Machine-learning estimates, not calculations

TiH₂ (101) (I4/mmm) on top of V₃S (101) (I-42m) by surrogate r2SCAN+rVV10 -> ideal work of separation 2.68 J/m^2
ThIr₅ (11-21) (P6/mmm) on top of CaTi₂O₄ (010) (Cmcm) by surrogate r2SCAN+rVV10 -> ideal work of separation 2.94 J/m^2